Estimates, from a fitted model

# ML-estimated characteristic Debye temperature [K]; ML-estimated bulk modulus [GPa]; ML-estimated enthalpy of formation [eV per atom]; ML-estimated fusion temperature [K]; ML-estimated atomic volume [Å³ per atom]
Y3HfP5 | 374 97 -1.51 2100 19.81
Li6As3Sb14Cu6 | 233 54 -0.23 760 22.0
Rh17Se15 | 308 136 -0.38 1400 16.76
SmSi0.8As0.2Se | 285 71 -1.49 1700 23.2
Ti1.13Fe0.87 | 462 163 -0.23 1500 13.89
S0.9O0.1 | 190 9.5 -0.16 350 24.6
Ti3GaC2 | 700 175 -0.89 2300 12.53
TiRh2Sn | 343 190 -0.78 2000 15.32
BaSmNiO4 (I4/mmm, No. 139) | 357 124 -2.69 1800 13.59
MgGeP2 | 400 71 -0.41 1300 21.9
La2B4Os5 | 307 218 -0.37 2300 14.68
PbH10Cl4O5 | 211 17.1 -0.93 390 13.16
NaAuS2 | 176 28.8 -0.53 850 21.6
Ca2Zn3As2O2 (I4/mmm, No. 139) | 317 74 -1.50 1600 16.52
HfAs2 | 347 129 -0.85 1800 18.55
PbCo3Ge | 295 140 -0.01 1200 13.99
HfAl5Ni | 450 113 -0.47 1500 15.99
SrNi5P3 | 404 140 -0.75 1500 13.68
Hf54Os15.3C1.7 | 254 159 -0.45 2300 19.61
La4Sn20Te | 195 54 -0.44 940 28.0
AlFe3Ru4O12 (Im-3) | 522 221 -1.61 1600 10.07
NdPd2Ge2 | 286 114 -0.86 1700 18.55
Cu1.96Zn0.99Ge0.28Si0.74Se3.2S0.8 | 281 75 -0.52 1200 20.8
SnRu3 (Pm-3n, No. 223) | 327 232 0.03 1900 15.10
Dy2Zr3Si4 | 413 115 -0.95 2300 19.51
GdHo2Se2Cl5 | 211 45.9 -2.41 1200 25.1
Li2Pr2Si3 | 393 69 -0.66 1600 20.0
Nb3P2 | 444 206 -0.94 2400 15.65
NbLaTiVHo | 200 69 -0.02 1300 22.8
Li3Zn2VO6 | 490 81 -2.23 1300 10.96
Pr2MgSiO6 | 522 168 -3.55 2000 11.23
LaZrCd3Ge2Au2 | 231 90 -0.55 1300 20.8